Estimates for ideal, clean interfaces

crystal & functional & work of separation [J/m²] \\
\hline
Th(100) (Fm-3m) grown on MgAu(110) (Pm-3m) & surrogate r2SCAN+rVV10 & 2.2 \\